Within ML-r2SCAN+rVV10 with HSE06 band edges, trigonal Te (10-10) on HfO2 (010) [Pbca] is found to have a barrier height for holes going from Te to HfO2 of 3.56 eV.